# Approximate values from a learned model for possibly hypothetical materials (not simulated directly)

strontium oxide in Fm-3m, Sr vacancy (V_Sr) diffusion, ion charge: 2, path: the easiest; ML-HSE06 on a learned potential's paths; migration barrier: 1.72 eV